ML estimates for possibly hypothetical materials (not simulated directly).

Calculations on Y9Mg2Ti2Fe4B4N9 (space group I4/mmm) with ML-r2SCAN yield a states at the Fermi level of 0.210 per eV per atom.
With ML-r2SCAN, we obtain for Pt4HfAl3 (space group R3) a states at the Fermi level of 0.255 per eV per atom.
Calculations on Sr2Pt4AgGe3 (space group P-4m2) with ML-r2SCAN yield a states at the Fermi level of 0.483 per eV per atom.
With ML-r2SCAN, we obtain for Mo3Sb (space group P6_3/mmc) a states at the Fermi level of 0.688 per eV per atom.
Calculations on TaV5S2 (space group Immm) with ML-r²SCAN+rVV10 yield a states at the Fermi level of 0.73 per eV per atom.
Calculations on RhCuBeSn (space group I-4m2) with ML-r2SCAN yield a states at the Fermi level of 0.294 per eV per atom.
Calculations on Pr3Co2Ge4 (space group C2/m) with ML-r2SCAN yield a states at the Fermi level of 0.479 per eV per atom.
With ML-r²SCAN+rVV10, we obtain for La6InAs2Te3 (space group C2/m) a states at the Fermi level of 0.396 per eV per atom.